RbSnPdF₅ (P1̄) | ML-r2SCAN | Debye temp. 191 K
LuNb₃O₆ (P6₃/mcm) | ML-r²SCAN+rVV10 | Debye temp. 547 K
Zr₈Mg (Fmmm) | ML-r2SCAN | Debye temp. 271 K
LuScPdAu (P4mm) | ML-r2SCAN | Debye temp. 222 K
NpCl₅ (C2/c) | ML-r²SCAN+rVV10 | Debye temp. 148 K
Y₃BiO₆ (P1) | ML-r²SCAN+rVV10 | Debye temp. 380 K
MoAl (P4/nmm) | ML-r2SCAN | Debye temp. 549 K
RbCrAg₃SnF₉ (P1̄) | ML-r2SCAN | Debye temp. 213 K
Sr₂Ir₂Sn (Immm) | ML-r²SCAN+rVV10 | Debye temp. 232 K
FLaZn₂Pd₂ (P3̄m1) | ML-r2SCAN | Debye temp. 231 K
RhIrSi₂ (Pmn2₁) | ML-r2SCAN | Debye temp. 423 K
Ba₅CaP₄ (Immm) | ML-r²SCAN+rVV10 | Debye temp. 174 K
SrBiAgSe₃ (Cmcm) | ML-r²SCAN+rVV10 | Debye temp. 193 K
ScWBC (P4/nmm) | ML-r2SCAN | Debye temp. 606 K
Zn₄Cu₄SnPtAu₆ (P4/mmm) | ML-r2SCAN | Debye temp. 188 K
Co3Ge4As12PtRh4 (Cmce) | ML-r²SCAN+rVV10 | Debye temp. 387 K
Pd2Cu4Ga3 (C2/m) | ML-r2SCAN | Debye temp. 299 K
HfRhAs (P6̄2m) | ML-r2SCAN | Debye temp. 328 K
Ca₂BeSnGa (R3m) | ML-r²SCAN+rVV10 | Debye temp. 339 K
Y2CoSb (P21/m) | ML-r2SCAN | Debye temp. 296 K
Y₆BiSe₅ (C2/m) | ML-r2SCAN | Debye temp. 285 K
Sc₁₄Ge₄H₄Se₂S₇ (P2₁2₁2₁) | ML-r2SCAN | Debye temp. 497 K
Sc2O2(O2) (Amm2) | ML-r2SCAN | Debye temp. 686 K
SrCaGaSiN (P21/m) | ML-r2SCAN | Debye temp. 385 K
Ba₇LiGa₅Po₁₅ (C2) | ML-r²SCAN+rVV10 | Debye temp. 135 K
Ru₄GaAl₃ (Pmmm) | ML-r2SCAN | Debye temp. 518 K
LiVMoO₆ (C2/m) | ML-r²SCAN+rVV10 | Debye temp. 428 K
ZnSO4 (Pnma) | ML-r2SCAN | Debye temp. 466 K
Ba₄Te₇ (P4̄2m) | ML-r²SCAN+rVV10 | Debye temp. 177 K
Br2BIn2 (C2/m) | ML-r2SCAN | Debye temp. 149 K
Zr₃Nb₂Se₁₁ (I4̄) | ML-r2SCAN | Debye temp. 200 K
U₃TiSn₅ (P6₃/mcm) | ML-r2SCAN | Debye temp. 239 K